{"compound": "orthorhombic SiP2", "space_group": "No. 55", "system": "F replacing P (F_P)", "method": "ML-DD-RSH-CAM", "remark": "further charges may be stable", "charge-state transition level (+/0) referenced to the VBM [eV]": 0.70}
{"compound": "monoclinic BaCa(O2)(OH)2(001) surface", "space_group": "No. 11", "method": "ML-r²SCAN", "E_surf [J m-2]": 0.26}